Properties predicted by machine learning for materials that may not exist (not first-principles results).

perovskite GdGaO3 (110)/monoclinic GeS2 (001) interface | ML-r2SCAN+rVV10 with HSE06 band edges (remark: 4f levels left out) | VBO (film − the substrate): -0.48 eV